{"formula": "MoVF6", "sg": "R-3, #148", "xc": "ML-HSE06", "estimated band gap [eV]": 2.53}
{"formula": "Ra2GeTeSe", "sg": "P1, #1", "xc": "ML-GW (G0W0 from HSE06)", "estimated band gap [eV]": 1.94}